Estimates from a network trained on simulations:

[ML-r2SCAN] NbW₃P₃N [#25]: ρ(300 K) = 40 micro-ohm cm
[ML-HSE06] YbScO₃ [#62]: predicted band gap = 4.7 eV
[ML-r2SCAN] amorphous NiTiLa (atomic ratio Ni:Ti:La = 57:31:12) (remark: a learned potential made the glass): energy of formation = -0.2 eV/atom
[ML-r²SCAN+rVV10] ZrMnSn2SeS4 [Pc], neutral Sn vacancy, Sn-rich: defect formation energy = 1.2 eV
[ML-r²SCAN with HSE06 band edges] Pt₃Pb/Ge(110) (remark: this method failed a lab check): electron injection barrier = 0.7 eV
[ML-r2SCAN] Mg₂YF₇ [#136]: shear modulus of elasticity = 43 GPa
[ML-r²SCAN+rVV10] PdHf₂S₄ [#12], Hf_Pd + Pd_Hf antisite pair, charge: 0: swap energy ΔE_swap for two nearby atoms = 2.1 eV
[ML-r²SCAN+rVV10 with HSE06 band edges] Sn(100) deposited on AlPO₄(10−12): electron injection barrier = 2.7 eV